Lu2Mo3O12 (C2/c)
functional: ML-HSE06
refractive index n: 2.0